Machine-learning estimates

* BiGa₀.₇₅Sc₀.₂₅O₃/LaGa₀.₅Sc₀.₅O₃ interface, coherently strained to (001)-oriented KTaO₃: an ML model of a dielectric-dependent hybrid with spin–orbit coupling (remark: this method failed a lab check) ΔE_c (LaGa₀.₅Sc₀.₅O₃ relative to BiGa₀.₇₅Sc₀.₂₅O₃) 2.32 eV
* single-layer ZrNCl on a Cr(110) electrode: ML-r²SCAN+rVV10 with HSE06 band edges (remark: this method failed a lab check) barrier height Φ_Bn -0.08 eV
* Ca₂Bi₂O₅ in P2₁/m, #11: ML-r²SCANh static ε_r 11.2
* monolayer WSSe (Se side down) on NbN(100): ML-r²SCAN+rVV10 W_ad (unrelaxed) 0.78 J/m²
* AgInS₂(101) grown on Si(100), coincidence cell 2: ML-r²SCAN+rVV10 with HSE06 band edges ΔE_v (AgInS₂ relative to Si) -0.65 eV
* Bi₃Ta₄ in P3̄m1, #164: ML-r²SCAN formation energy 0.06 eV/atom
* MgInAlTe₄ in I4̄, #82: ML-HSE high-frequency dielectric constant 6.89
* La3Cu2BiSe4S4 in P-1: ML-HSE high-frequency dielectric constant 9.1
* F-43m AlAs(110) on R-3m Tl2O(0001): ML-r²SCAN+rVV10 with HSE06 band edges ΔE_v (AlAs relative to Tl₂O) -0.40 eV
* C₁₂H₂₆O₂ in P2₁/c, #14: ML-DD-RSH-CAM with spin-orbit coupling estimated VBM–CBM gap 10.00 eV
* a-Ga₀.₇Be₀.₃O₁.₃₅ on InGaAs₂: ML-r²SCAN with hybrid band edges (remark: a learned potential made the glass; this method failed a lab check) electron barrier height 1.32 eV
* Ge/InAlAs (In fraction 0.25) interface, coherently strained to (001)-oriented Cd₀.₃₇₅Mg₀.₆₂₅S: ML-HSE06 with spin–orbit coupling (remark: this method failed a lab check) ΔE_v (Ge relative to In₀.₂₅Al₀.₇₅As) 1.00 eV
* In0.125Ga0.875As0.8125P0.1875/Al0.5Ga0.5As on InP(001): ML-HSE06 with spin–orbit coupling (remark: this method failed a lab check) ΔE_c (Al₀.₅Ga₀.₅As relative to In₀.₁₂₅Ga₀.₈₇₅As₀.₈₁₂₅P₀.₁₈₇₅) 0.49 eV
* single-layer MoSi₂N₄ on a RuO₂(110) electrode: ML-r²SCAN+rVV10 W_ad (unrelaxed) 0.39 J/m²
* Cs₃Cu₇IO₁₁ in Cmce, #64: ML-r²SCAN formation energy -0.90 eV/atom
* mercury in silver at 450 K: ML-r²SCAN grain boundary segregation free energy -0.15 eV